Within ML-r²SCAN shifted to the HSE06 gap, LiCaVO4 (Cmcm, no. 63) is found to have a refractive index at 589 nm of 1.95. C5H5N6RbO (P21/c, no. 14) was studied in ML-r²SCAN+rVV10 shifted to the HSE06 gap, where its refractive index at 589 nm equals 1.75. Sn4H10NO5As (P-1, no. 2) was studied in ML-r²SCAN+rVV10 shifted to the HSE06 gap, where its refractive index at 589 nm equals 2.11. Within ML-r²SCAN+rVV10 shifted to the HSE06 gap, In4ZrSe8 (R3m) is found to have a refractive index at 589 nm of 3.36. Within ML-r²SCAN shifted to the HSE06 gap + spin-orbit coupling, Mg9Al2P8 (Cc, no. 9) is found to have a refractive index at 589 nm of 3.15. Within ML-r²SCAN+rVV10 shifted to the HSE06 gap, Cs2NaLaI6 (P-1) is found to have a refractive index at 589 nm of 1.92. BaGa4Sb2O12 (I4/m) was studied in ML-r²SCAN shifted to the HSE06 gap, where its refractive index at 589 nm equals 1.89. Within ML-r²SCAN+rVV10 shifted to the HSE06 gap, HgTc2O8 (P-3m1) is found to have a refractive index at 589 nm of 2.19.